Estimated by a model fitted to DFT

Task: estimate the surrogate HSE06 result for a vacancy of Ge next to interstitial vanadium (V, which isn't a vacancy) in rutile GeO2 in P42/mnm (remark: shallow levels aren't counted).
Answer: trap level Et − Ev (1+/0) 1.34 eV

Q: What does ML-HSE06 give for Ta occupying one Hf site and Ti substituting for Hf on neighbouring sites in ferroelectric orthorhombic HfO2?
A: The binding energy (positive if they attract) (Fermi level at the host's own trapped hole's level) is -0.09 eV.

Q: What does surrogate HSE06 give for Sr at a site normally held by Ga next to the F-on-N substitution in wurtzite GaN?
A: The fixed-charge binding energy for F_N(+2) + Sr_Ga(-1) → F_N–Sr_Ga(+1) is 1.99 eV.

Q: What does ML-r2SCAN give for silicon migration by the interstitial mechanism in Ge in Fd-3m (diamond-cubic, charge -2)?
A: The long-range migration barrier is 0.75 eV.

Q: What does ML-predicted HSE06 give for the S_O-Be_i pair in rutile TiO2 (remark: shallow levels aren't counted)?
A: The +2/+1 level below the conduction band minimum is 0.22 eV.

Task: estimate the surrogate r2SCAN result for vacancy-assisted C on Si sites (with V_Si), q = 0 in Si (diamond-cubic).
Answer: rate-limiting migration barrier 2.65 eV

Q: What does estimated HSE06 give for C at a site normally held by O with a single Ti atom replacing Zr as its nearest neighbour in HfZrO4 in Pc (an ordered alloy)?
A: The E_B (neutral) is 1.08 eV.

Task: estimate the estimated HSE06 result for the nearest-neighbour configuration of one Li atom in an interstitial position and one Ba atom in place of a host Ga atom in β-Ga2O3 (remark: shallow levels aren't counted).
Answer: transition level above valence band (+1/0) 0.95 eV

Task: estimate the ML-HSE06 result for O on C's site next to interstitial Cu in diamond.
Answer: binding energy associated with O_C(-1) + Cu_i(0) → O_C–Cu_i(-1) 4.29 eV

Q: What does estimated HSE06 give for the nearest-neighbour configuration of one Zn atom in place of a host Ga atom and Fe at a site normally held by Ga in zinc-blende GaAs?
A: The binding energy for E_F pinned at the valence band's top is 0.17 eV.

Q: What does surrogate HSE06 give for Be at a site normally held by Al in the first coordination shell of a single S atom replacing O in α-Al2O3 in R-3c (remark: shallow levels aren't counted)?
A: The thermodynamic charge transition level (0/-1) from the valence band is 2.43 eV.

Q: What does ML-estimated HSE06 give for the Fe_Mo-Fe_i pair in 2H-MoS2 in P63/mmc?
A: The binding energy of the neutral pair is 0.12 eV.

Q: What does estimated HSE06 give for a complex of Te on the P site and a H interstitial in zinc-blende InP?
A: The reaction energy gain for Te_P(+1) + H_i(-1) → Te_P–H_i(0) is 0.65 eV.

Task: estimate the estimated r2SCAN result for interstitial P atoms in charge state +5 in cuprite Cu2O.
Answer: migration barrier 1.67 eV

Task: estimate the surrogate HSE06 result for N occupying one O site adjacent to one O atom in an interstitial position in α-quartz SiO2 in P3221.
Answer: binding energy of the +1 complex 2.53 eV

Q: What does surrogate r2SCAN give for mobile interstitial Y in charge state +3 in bixbyite Sc2O3?
A: The migration energy is 2.1 eV.